Rough figures, taken from calculations and perturbed at random

Task: estimate the approximate HSE06 result for Sn in place of one In atom beside P at an In site in zinc-blende InP (space group F-43m).
Answer: binding energy (positive if they attract) (P_In(+2) + Sn_In(+1) → P_In–Sn_In(+3)) -0.93 eV

Task: estimate the approximate HSE06 result for As at a site normally held by N adjacent to the Sc-on-Ga substitution in hexagonal GaN.
Answer: stabilization energy of the pair in As_N(0) + Sc_Ga(0) → As_N–Sc_Ga(0) -0.11 eV

Q: What does approximate HSE06 give for S on As's site next to Zn on Ga's site in zinc-blende GaAs (space group F-43m)?
A: The binding energy (positive if they attract) (Fermi level at the valence band's top) is 0.41 eV.

Task: estimate the approximate HSE06 result for Ga occupying one Cd site directly beside one As atom in place of a host Te atom in zinc-blende CdTe (space group F-43m).
Answer: binding energy for E_F pinned at mid-gap 0.15 eV